Surrogate-model predictions

Q: What does surrogate r2SCAN+rVV10 give for Fm$\bar{3}$m calcium fluoride (111) covered by I4/mmm protactinium(110) (remark: this method failed a lab check: work of separation)?
A: The interfacial work of separation is 0.83 J m-2.

Task: estimate the surrogate r2SCAN+rVV10 result for P$\bar{3}$m1 GST(0001) covered by P6$_3$/mmc zinc(0001) (remark: this method failed a lab check: work of separation).
Answer: interfacial work of separation 0.5 J m-2

Q: What does surrogate r2SCAN+rVV10 give for P$\bar{3}$m1 dititanium oxide (0001) covered by Pm$\bar{3}$n niobium-tin(100)?
A: The interfacial work of separation is 3.93 J m-2.

Q: What does surrogate r2SCAN+rVV10 give for Be(0001) on MgCO3(10−14) (calcite structure) (remark: this method failed a lab check: a work of adhesion's change between two substrates)?
A: The interfacial work of separation is 0.38 J m-2.